These calculated values have been blurred a little, so none is exact

approximate HSE06 predicts that Al on Zr's site next to Ta on Hf's site in HfZrO4 [Pc] (an ordered alloy) has a binding energy ((Al_Zr–Ta_Hf) (q = -1) from Al_Zr (q = -1) + Ta_Hf (q = 0), energy cost of separating the pair) of 0.45 eV.